Machine-learning estimates for possibly hypothetical materials (not first-principles results):

| crystal | symmetry | theory | static k value |
|---|---|---|---|
| Rb3AsS3 | P2_13, No. 198 | ML-r²SCAN and r²SCAN+rVV10 | 7.0 |
| MgMnN2 | P6_3/mmc, No. 194 | ML-DFT (r2SCAN) | 27.2 |
| Ag5Hf2F13 | C2/m, No. 12 | ML-DFT (r2SCAN) | 10.2 |
| ZrHf2O6 | P1, No. 1 | ML-DFT (r2SCAN) | 21.1 |
| LiCu3Si4S24 | Cc, No. 9 | ML-DFT (r2SCAN) | 6.9 |
| Ba4CoTe5 | I-4 | ML-r²SCAN+rVV10, with HSE06's ε∞ | 12.2 |
| manganese diselenide | P2_1/c, No. 14 | ML-r²SCAN+U and HSE06 | 16.6 |
| MgTiTeS6 | P-31c, No. 163 | ML-DFT (r2SCAN) | 34.1 |
| CdH18C10S2O10 | P2_1, No. 4 | ML-hybrid DFT (HSE06) | 4.55 |
| Ba2GdAl3O8 | P31m, No. 157 | ML-r²SCAN and HSE06 | 13.4 |
| C6H18N2O6P2 | P21/c | ML-DFT (r2SCAN) | 4.23 |
| CaZn5Ta2O2N6 | P4bm, No. 100 | ML-DFT (r2SCAN) | 17.2 |